Machine-learning estimates for known or invented materials:

[ML-r2SCAN with HSE06 band edges] YSe/In2AsP (001) stack (remark: this method failed a lab check): n-type Schottky barrier = -0.10 eV